In place of calculations or measurements, all entries below give a machine-learned model's estimate of what the named method would yield. Some random noise has been added.

For the defect in silicon made by adding a single Sc interstitial to a vacancy with two Te on neighbouring lattice sites, the ML-predicted HSE06 trap binding energy (last interstitial only, all species neutral, positive if trapped) is 2.0 eV.
Note on a complex of substitutional Cu and a substitutional Sn atom at nearest-neighbour separation in Ge (Fd-3m): binding energy (neutral pair relative to its separate neutral parts, positive if bound) with ML-predicted HSE06 is 0.0 eV.
Based on ML-predicted HSE06, the association energy (energy released on pairing, with all species neutral) for Cu on a host lattice site and Na at an interstitial site in adjacent positions in the Si (Fd-3m) lattice is estimated at 1.5 eV.
Within ML-predicted HSE06, the binding energy (separated minus paired, all defects neutral) for Zn at an interstitial site directly beside Se on the Ge sublattice in Ge (Fd-3m) comes to 1.31 eV.
For reference, the ML-predicted HSE06 pair stabilization energy (energy saved by combining two neutral defects into a neutral complex) for H substituting for Ge next to an interstitial S atom in SiGe, ordered as zinc blende (the real alloy is random) is about 3.5 eV.
Note that the ML-predicted HSE06 pairing energy (isolated neutral defects minus neutral pair, positive if bound) for the first-neighbour pair formed by an extra Au atom between lattice sites and Co at a site normally held by Ge in germanium is 1.49 eV.
Question: For the 1NN complex of substitutional F on the Ge site with the Sr-on-Ge substitution in germanium (remark: all defects neutral), what is the defect-pair binding energy in ML-predicted HSE06? Answer: 3.3 eV.
In the case of the 1NN complex of one F atom in an interstitial position with Au occupying one Si site in Si (remark: all defects neutral), the defect-pair binding energy from ML-predicted HSE06 is about 0.90 eV.
This section concerns a single Cr atom replacing Ge and an interstitial H atom side by side in SiGe, whose association energy (energy released on pairing, with all species neutral) in ML-predicted HSE06 is 2.2 eV.
Within ML-predicted HSE06, the pair binding energy (neutral charge states, negative if unbound) for the N-on-Ge substitution immediately neighbouring the Al interstitial in Ge comes to about 3.27 eV.
For the defect binding energy (pair and separate parts all uncharged, positive means bound) for a defect pair in SiGe, ordered as zinc blende (the real alloy is random) with interstitial Au next to Mn occupying one Ge site, the ML-predicted HSE06 value is 1.4 eV.
In the case of a monovacancy with three Te substituted in its first shell in germanium with an interstitial Hf atom attached, the trapping energy (energy released when the neutral cluster binds one more neutral interstitial) from ML-predicted HSE06 is 1.8 eV.
Using ML-predicted HSE06, we find that the binding energy (neutral pair relative to its separate neutral parts, positive if bound) for a pair of adjacent defects in SiGe (F-43m) comprising an extra F atom between lattice sites and the Al_i defect is 1.5 eV.
